TaRh₃/AlN(10-10) interface by ML-r2SCAN with HSE06 band edges (remark: this method failed a lab check) -> n-type SBH 2.9 eV
PdTe/SiGe(110) interface by ML-r2SCAN with HSE06 band edges (remark: this method failed a lab check) -> n-type SBH 0.8 eV
Sc₃CoC₄/SiGe(001) interface by ML-r2SCAN with HSE06 band edges (remark: this method failed a lab check) -> n-type SBH 0.4 eV
WIr/BAs(001) interface by ML-r2SCAN with HSE06 band edges (remark: this method failed a lab check) -> n-type SBH 1.3 eV